Estimated by a model fitted to DFT

ML-HSE06 run on monoclinic HfO2 in P21/c, Te on O's site next to interstitial O finished: binding energy of the +2 complex = 3.03 eV
estimated HSE06 run on α-Al2O3, Sc on the Al sublattice adjacent to the Br_O substitutional defect finished: binding energy (positive if they attract) (Br_O(+1) + Sc_Al(0) → Br_O–Sc_Al(+1)) = 0.27 eV
estimated HSE06 run on 3C-SiC, Cl occupying one C site directly beside a single S atom replacing Si finished: Fermi-level-dependent binding energy at mid-gap = 0.19 eV